- SrIn2O4 [Fd-3m]: ML-r2SCAN+U D_calc 5.94 g/cm³
- YCu2BSb2O2 [R3m]: ML-DFT (r2SCAN) E_coh (SOC) 4.88 eV per atom
- Mn2Sc2SiF6 [No. 227]: ML-r2SCAN+U energy separation to the next valence band of the same spin 0.086 eV
- Mg2MnSbO6 [No. 11]: ML-r2SCAN+U shifted to the HSE06 gap static electronic birefringence 0.153
- ScMnRhSi2 [No. 119]: ML-DFT (r2SCAN) elastic constant C33 248 GPa
- EuNi2As2 [No. 139]: ML-DFT (r2SCAN) transport spin polarization Pt -6 %
- Cr2MoAl [No. 123]: ML-DFT (r2SCAN) product of resistivity and mean free path 24.0 ×10⁻¹⁶ Ω m²
- Ba2FCa7 [No. 65]: ML-DFT (r2SCAN) figure of merit ρλ along the optimal transport axis 35.9 ×10⁻¹⁶ Ω m²